Surrogate-model predictions

compound & case & method & remark & result \\
\hline
baddeleyite-type HfO₂ & boron replacing hafnium next to indium replacing hafnium & surrogate HSE06 & shallow levels aren't counted & transition level above valence band (-3/-4) 5.61 eV \\
tetragonal ZrO₂ & diffusion of the S_{O}-Vac_{O} complex, doubly negative & ML-estimated r²SCAN & - & migration barrier 3.12 eV \\